Machine-learning estimates (not simulated directly):

Crystal	Space group	Functional	ε″(633 nm)
Pd₇AgAu₄	P1̄	ML-r2SCAN	18.0
Zr2CoAgGa	P4/mmm	ML-r2SCAN	21.3